Machine-learning estimates, not calculations

formula; symmetry; system; method; result
hafnium oxide; No. 29; Sn–H complex (Sn_Hf–H_i); surrogate HSE06; binding energy E_b for (Sn_Hf–H_i)^1- from Sn_Hf^0 + H_i^1- (isolated defects minus complex) 0.43 eV
IGZO; No. 10; Hf–Y complex (Hf_Ga–Y_Zn), long-range-ordered alloy; estimated HSE06; binding energy E_b for E_F at midgap (isolated defects minus complex) -0.14 eV
gallium nitride; -; B–B complex (B_Ga–B_Ga); ML-estimated HSE06; binding energy E_b for neutral pair from neutral constituents (isolated defects minus complex) -0.05 eV
baddeleyite (zirconia); -; In–Co complex (In_Zr–Co_i); surrogate HSE06; binding energy E_b for neutral pair from neutral constituents (isolated defects minus complex) 3.86 eV
zinc oxide; -; vacancy–Mn complex (Va_O–Mn_i); surrogate HSE06; binding energy E_b for (Va_O–Mn_i)^1+ from Va_O^0 + Mn_i^1+ (isolated defects minus complex) 0.77 eV
hexagonal lanthanum oxide; No. 164; Lu–O complex (Lu_La–O_i); estimated HSE06; binding energy E_b for neutral pair from neutral constituents (isolated defects minus complex) 0.18 eV
beta-silicon nitride; No. 176; Be–Br complex (Be_Si–Br_N); ML-estimated HSE06; binding energy E_b for neutral pair from neutral constituents (isolated defects minus complex) 8.4 eV
hafnium silicate; No. 141; N–Te complex (N_O–Te_O); surrogate HSE06; binding energy E_b for (N_O–Te_O)^3+ from N_O^1+ + Te_O^2+ (isolated defects minus complex) 2.17 eV
silicon; -; H–Mn complex (H_i–Mn_i); ML-estimated HSE06; binding energy E_b for E_F at the VBM (isolated defects minus complex) 0.57 eV
HZO; No. 7; Sc–Fe complex (Sc_Hf–Fe_i), long-range-ordered alloy; estimated HSE06; binding energy E_b for E_F at midgap (isolated defects minus complex) 0.4 eV
fluorite calcium fluoride; -; Mo–vacancy complex (Mo_Ca–Va_F); ML-HSE06; binding energy E_b for E_F at the CBM (isolated defects minus complex) 0.94 eV
antiferrodistortive strontium titanate; -; Zn–Sr complex (Zn_Ti–Sr_i); ML-HSE06; binding energy E_b for neutral pair from neutral constituents (isolated defects minus complex) 5.89 eV